Machine-learning estimates, not calculations

| Compound | Space group | Case | Functional | Remark | Result |
|---|---|---|---|---|---|
| monoclinic ZrO2 | P21/c | La on Zr's site next to P on Zr's site | surrogate hybrid DFT (HSE06) | shallow levels aren't counted | double donor level (2+/+) above E_v 0.25 eV |
| HfZrO₄ | Pc | Ag_Hf-Cᵢ, modeled as an ordered alloy | estimated hybrid DFT (HSE06) | shallow levels aren't counted | triple donor level (3+/2+) above E_v 0.79 eV |
| 4H-SiC | P63mc | B on Si's site next to Be on C's site | ML-hybrid DFT (HSE06) | shallow levels aren't counted | double acceptor level (−/2−) above E_v 1.9 eV |
| m-HfO₂ | - | Br_O-Lu_Hf | ML-hybrid DFT (HSE06) | shallow levels aren't counted | transition level (2+/0) above E_v 1.08 eV |
| alpha-Al2O3 | R-3c | C on Al's site next to Sn on Al's site | estimated hybrid DFT (HSE06) | shallow levels aren't counted | transition level (3−/4−) above E_v 6.58 eV |